Approximate values: calculated results with some random noise added.

This section concerns S in place of Ge at the interface of GaAs on Ge(001) (1.55×10¹⁴ per cm²), whose band offset shift (GaAs − Ge) in approximate HSE06 hybrid DFT is about 0.47 eV.
We report the approximate HSE06 hybrid DFT shift of the VBO and CBO (InAs − GaSb) for N replacing Sb at the interface between InAs and the GaSb(001) substrate (1.33 x 10^14 cm^-2) as about 0.10 eV.
We report the approximate HSE06 hybrid DFT shift of the VBO and CBO (In0.5Al0.5As − InP) for Sb in place of As or P at the interface of In0.5Al0.5As on InP(001) (1.43×10¹⁴ per cm²) as 0.0 eV.
Applied to Cl as an interstitial at the interface of In0.25Ga0.75N on GaN(0001) (2.85×10¹⁴ per cm²), approximate r2SCAN meta-GGA gives the shift of the VBO and CBO (In0.25Ga0.75N − GaN) as about 0.97 eV.
The shift of the VBO and CBO (In0.5Ga0.5As − InP) for Bi in place of As or P at the interface of In0.5Ga0.5As on InP(001) (1.43×10¹⁴ per cm²), according to approximate r2SCAN meta-GGA, is 0.03 eV.
Next is the Si0.75Ge0.25/Si(001) heterojunction with Pb on an interfacial Ge or Si site (0.84 x 10^14 cm^-2) (remark: the alloy is an ordered stand-in), where approximate r2SCAN meta-GGA puts the band offset shift (Si0.75Ge0.25 − Si) at -0.03 eV.
At the approximate HSE06 hybrid DFT level, the band offset shift (Ge − Si) for the Ge/Si(111) heterostructure with an interfacial Ge or Si atom replaced by Pb (1.95 x 10^14 cm^-2) is -0.01 eV.
Approximate HSE06 hybrid DFT puts the shift of the VBO and CBO (InAs − GaSb) for P replacing Sb at the interface between InAs and the GaSb(001) substrate (1.33 x 10^14 cm^-2) at about 0.04 eV.
Approximate r2SCAN meta-GGA puts the shift of the VBO and CBO (AlAs − GaAs) for Sb replacing As at the interface between AlAs and the GaAs(001) substrate (1.56 x 10^14 cm^-2) at about 0.0 eV.
We report the approximate r2SCAN meta-GGA shift of the VBO and CBO (In0.5Al0.5As − InP) for substitutional Bi on the As or P site at the In0.5Al0.5As/InP(001) heterointerface (0.72 x 10^14 cm^-2) as 0.00 eV.
Within approximate r2SCAN meta-GGA, the shift of the VBO and CBO (AlN − GaN) for substitutional In on the Al or Ga site at the AlN/GaN(0001) heterointerface (0.71 x 10^14 cm^-2) comes to about -0.03 eV.
We consider substitutional B on the Al or Ga site at the Al0.25Ga0.75As/GaAs(001) heterointerface (0.78 x 10^14 cm^-2), for which the approximate r2SCAN meta-GGA shift of the VBO and CBO (Al0.25Ga0.75As − GaAs) is about 0.0 eV.
The shift of the VBO and CBO (InAs − GaSb) that approximate r2SCAN meta-GGA assigns to B replacing Ga at the interface between InAs and the GaSb(001) substrate (1.33 x 10^14 cm^-2) is 0.00 eV.
Note on Cl as an interstitial at the interface of AlAs on GaAs(001) (1.56×10¹⁴ per cm²): shift of the VBO and CBO (AlAs − GaAs) with approximate HSE06 hybrid DFT is about 0.07 eV.
